Machine-learning estimates, not calculations

Fm-3m YP(100) on Pm-3m ScPt3(111) was studied in estimated r2SCAN+rVV10, where its work of separation (WoS) equals 2.29 J m-2.

Fm-3m TaC(100) on Pm-3m LaZn(100) was studied in estimated r2SCAN+rVV10, where its work of separation (WoS) equals 2.12 J m-2.

Within estimated r2SCAN+rVV10, hexagonal HfB2 (0001) on top of high-temperature hexagonal BaAl2O4 (0001) (remark: this method failed a lab check: work of separation) is found to have a work of separation (WoS) of 2.64 J m-2.

NaCl-type HgPo (110) on top of tetragonal Cu2ZnSiTe4 (001) was studied in estimated r2SCAN+rVV10 (remark: this method failed a lab check: work of separation), where its work of separation (WoS) equals 0.7 J m-2.

Within estimated r2SCAN+rVV10, cubic SrHg (110) on top of α-CaF2 (111) (remark: this method failed a lab check: work of separation) is found to have a work of separation (WoS) of 0.51 J m-2.

Within estimated r2SCAN+rVV10, cubic TaC (100) on top of rhombohedral AgInO2 (01-12) (remark: this method failed a lab check: work of separation) is found to have a work of separation (WoS) of 2.14 J m-2.

Within estimated r2SCAN+rVV10, tetragonal FePt (100) on top of B1 MgO (100) (remark: this method failed a lab check: work of separation) is found to have a work of separation (WoS) of 0.96 J m-2.

Within estimated r2SCAN+rVV10, the Cd (0001)–sinoite-type Si2N2O (110) interface (remark: this method failed its lab check) is found to have an interfacial cleavage energy of 0.91 J m-2.